Task: estimate the ML-r²SCAN result for Pd2SbSn4 (R-3m, no. 166).
Answer: permittivity at 633 nm (ε2) 25.7

Q: What does ML-r²SCAN give for Pd6SnZr (P4/mmm, no. 123)?
A: The permittivity at 633 nm (ε2) is 33.9.

Q: What does ML-r²SCAN give for BiDySc2 (R-3m, no. 166)?
A: The permittivity at 633 nm (ε2) is 15.1.

Task: estimate the ML-r²SCAN result for AuCuInLi (F-43m, no. 216).
Answer: permittivity at 633 nm (ε2) 2.2

Q: What does ML-r²SCAN give for Sr4CaLaCu6 (Pmm2)?
A: The permittivity at 633 nm (ε2) is 9.3.

Task: estimate the ML-r²SCAN result for Ba2Pt3AuGa4 (P-4m2).
Answer: permittivity at 633 nm (ε2) 16.0

Q: What does ML-r²SCAN+rVV10 give for Sr3Pd (Cmcm)?
A: The permittivity at 633 nm (ε2) is 8.2.

Q: What does ML-r²SCAN give for AuIn2Nb2 (I4/mmm, no. 139)?
A: The permittivity at 633 nm (ε2) is 24.7.